Every entry in this file is a machine-learned estimate of what the listed functional would return, not a calculated or measured result. Some random noise has been added.

When the VPt3/SiGe(100) heterointerface hosting tin at a site normally held by Si (remark: an idealized interface) is treated with ML-predicted DFT (r2SCAN), the dopant segregation energy is -0.3 eV.
For a substitutional tin atom at the Ca5Ge3/Si(110) interface (remark: an idealized interface), the interface segregation energy (referenced to the dopant inside the semiconductor, negative if the best interface site attracts it) at the ML-predicted DFT (r2SCAN) level of theory is about -0.8 eV.
Evaluating the relaxed work of separation (impurity left on the energetically preferred surface) for an interface holding chlorine at 0.40 monolayer coverage between Fe(110) and PdCoO2(01-12) (delafossite structure) (remark: not checked against measurements) with ML-predicted DFT (r2SCAN) gives 0.1 J/m².
For a film of W(110) on Y2SiO5(-111) (X2 oxyorthosilicate structure) with 7.9 boron atoms per square nanometre at the interface (remark: not checked against measurements), the relaxed work of separation expected from ML-predicted DFT (r2SCAN) is 1.2 J/m².
In ML-predicted DFT (r2SCAN), the segregation energy (best interface site versus semiconductor bulk, negative values favour pile-up) associated with one sulfur atom in place of a host Si atom at the interface that SiGe(100) forms with Ni3Si (remark: an idealized interface) is -2.1 eV.
ML-predicted DFT (r2SCAN) predicts the separation energy per unit area (after relaxation, impurity kept on the side that minimizes the energy) for the Ni(001)/Ga2O3(010) (β-gallia structure) stack with carbon at a coverage of 0.73 ML between the layers (remark: not checked against measurements) to be 1.13 J/m².
The ML-predicted hybrid DFT (HSE06) functional places the complex binding energy (energy released on pairing) for neutral pair from neutral constituents for the La-Co pair (La_{Sn}–Co_{Sn}) in α-OSn at 0.0 eV.
If you need the Eb (neutral defects, > 0 is attractive) for Br on O's site next to interstitial Na in tetragonal SrTiO3 (I4/mcm), ML-predicted hybrid DFT (HSE06) gives 0.50 eV.
As for interstitial Fe next to interstitial Pd in tetragonal SrTiO3 (I4/mcm), the binding energy for neutral pair from neutral constituents (energy cost of separating the pair) with ML-predicted hybrid DFT (HSE06) comes out at about 0.6 eV.
With the ML-predicted r²SCAN+rVV10 functional, the interfacial work of separation (both surfaces relaxed, impurity retained by the one that binds it more strongly) for the Pd(001)-on-ZrO2(101) (tetragonal zirconia structure) interface carrying silicon at 5.5 atoms per nm² (remark: this method failed a lab check: a work of adhesion's change between two substrates) works out to 0.81 J/m².
Modelling tellurium on a host lattice site sitting between the CaSi film and the Si(110) surface (remark: an idealized interface) with ML-predicted DFT (r2SCAN), one finds that the energy of segregation (dopant at the optimal interface site minus dopant in the semiconductor) is -1.9 eV.
Checked the ML-predicted DFT (r2SCAN) dopant segregation energy for the Ir2Si/Si(110) interface with the niobium interstitial (remark: an idealized interface) and got about -2.8 eV.
For WO3(001) (monoclinic tungsten trioxide structure) covered first with manganese at an areal density of 3.7 nm^-2 and then with Au(111) (remark: this method failed a lab check: a work of adhesion's change between two substrates), ML-predicted r²SCAN+rVV10 gives the relaxed separation work as 0.74 J/m².
The value we adopt for the ML-predicted hybrid DFT (HSE06) neutral-pair binding energy (positive when the pair is more stable than its separate neutral parts) of cadmium substituting for W paired with bismuth at a site normally held by W at nearest-neighbour distance in single-layer WSe2 is 1.27 eV.
